# Output of a DFT surrogate for materials that may not exist (not first-principles results)

Crystal, Space group, Case, Functional, Remark, Result
"In₀.₈₁₂₅Ga₀.₁₈₇₅As₀.₄₃₇₅P₀.₅₆₂₅–gallium arsenide heterointerface, coherently strained to (001)-oriented InP", -, -, ML-HSE06 with spin–orbit coupling, this method failed a lab check, electron barrier from the first layer into the second 0.08 eV
Cs2ZrCl6, Fm-3m, "neutral Cl vacancy, Cl-rich", ML-r²SCAN+rVV10, -, formation energy 4.23 eV
monoclinic Zn₃InAl₅Se₁₂, "C2, #5", -, ML-r²SCAN+rVV10, without LO-TO splitting, highest zone-center phonon 391 cm⁻¹
trigonal Pd₃Ca(OH)₆Cl₂, "P3̄m1, #164", -, ML-r²SCAN+rVV10, -, electron effective mass 1.63 electron masses
amorphous Sb51Ga10Se23Te16, -, -, ML-r²SCAN+rVV10, a learned potential made the glass, density 5.68 g/cm³
hexagonal Zn₂GaO₂N, "P6₃mc, #186", -, ML-HSE06, -, predicted band gap 2.48 eV
YVO4, I41/amd, Hf on Y's site, ML-HSE06, further charges may be stable, transition level above valence band (+1/0) 3.68 eV
MgIn2SnAs4, I-42m, interstitial Cd, "an ML model of the study of a defect (r²SCAN+rVV10, against HSE06's band edges)", further charges may be stable, "defect's formation energy in mid-gap, under the growth that favours it 1.47 eV"
La3Si on amorphous ZrO2 with 7 O/nm² between them, -, -, ML-r²SCAN, a learned potential made the glass, unrelaxed work of separation 3.82 J/m²
monoclinic FrCuF, "C2/m, #12", -, ML-r²SCAN+rVV10, -, electron effective mass 0.63 electron masses
trigonal BeCu₂HgO₅, "P3m1, #156", "neutral missing O atom, O-rich", ML-r²SCAN, -, formation energy 0.66 eV
(011̄2)-oriented rhombohedral InAl(BO₃)₂ surface, "R3̄, #148", from the bulk band edges, ML-HSE06, -, ionization energy 9.54 eV
CuPd(110) in contact with barium sulfate (100), -, -, ML-r²SCAN+rVV10, this method failed a lab check, work of separation 0.57 J/m²
TiAl(101) on LiF(001) (rock salt structure), -, -, ML-r²SCAN+rVV10 with HSE06 band edges, -, electron barrier 5.19 eV
"amorphous alumina–Ba₃Ir interface, interfacial oxygen 4.5 nm⁻²", -, -, ML-r²SCAN, a learned potential made the glass; this method failed a lab check, effective work function 3.11 eV
silver(110) on bismuth oxyselenide (103), -, -, ML-r²SCAN+rVV10, this method failed a lab check, work of separation 1.04 J/m²
MnMg on amorphous Al2O3, -, -, ML-r²SCAN, a learned potential made the glass, unrelaxed work of separation 1.57 J/m²
lanthanum(001) in contact with polar orthorhombic hafnia-type zirconia(210), -, -, ML-r²SCAN+rVV10, this method failed a lab check, work of separation 1.73 J/m²
monoclinic ScP₃O₆, "P2₁/m, #11", -, ML-r²SCAN+rVV10, -, hole mass 1.80 m_e
"a-TiO₂-SiO₂-Ta₂O₅-Y₂O₃ (40.9 mol% SiO₂, 6.1 mol% Ta₂O₅ and 4.4 mol% Y₂O₃, balance TiO₂)", -, -, an ML model of a learned potential, -, density 3.85 g/cm³
monoclinic MgV₂O₆, "C2/m, #12", -, ML-r²SCAN+U, -, static dielectric constant 13.7
cubic Y₉Zn₄In₆Pd₆Au, "Fm3̄m, #225", -, ML-r²SCAN, -, shear modulus 37.0 GPa
monolayer zirconium diselenide in contact with Pt₃Sn(111), -, -, ML-r²SCAN+rVV10, -, unrelaxed work of separation 0.99 J/m²
(101̄)-oriented monoclinic SrCa₂MgTi₂S₈ surface, "P2₁/m, #11", from the bulk band edges, ML-r²SCAN+rVV10, -, ionization energy 5.56 eV
"InₓGa₁₋ₓAs (x = 0.8125)–InₓGa₁₋ₓP (x = 0.6875) heterointerface, coherently strained to (001)-oriented Zn₀.₇₅Cd₀.₂₅Se", -, -, ML-HSE06 with spin–orbit coupling, this method failed a lab check, hole barrier from the first layer into the second 0.64 eV
orthorhombic NaCdAlS₃, "Pmn2₁, #31", -, ML-r²SCAN, -, formation energy -1.19 eV per atom
orthorhombic Ba₂GeO₄, "Pnma, #62", missing O atom, ML-DD-RSH-CAM, further charges may be stable, transition level above valence band (+1/0) 3.84 eV
"SrHfₓSn₁₋ₓO₃ (x = 0.5)–lanthanum aluminate heterointerface, coherently strained to (001)-oriented SrTiO₃", -, -, an ML model of a dielectric-dependent hybrid with spin–orbit coupling, this method failed a lab check, hole barrier from the first layer into the second -0.66 eV
orthorhombic Sr₃LaPuOs₂Pd₈, "Pmm2, #25", -, ML-r²SCAN, -, shear modulus 33.1 GPa
Hf4Al6Ir2Pt5Rh3, Pmmm, (102) surface, ML-r²SCAN, -, work function 4.43 eV
rhombohedral CdInSbS, "R3m, #160", "interstitial Cd (Cdᵢ) diffusion, ion charge: 2, path: the easiest", ML-r²SCAN+rVV10 on a learned potential's paths, -, migration barrier 0.34 eV
tetragonal MoSn₁₅Ge₁₆Rh₃₂, "P4̄, #81", -, ML-r²SCAN, -, shear modulus 59 GPa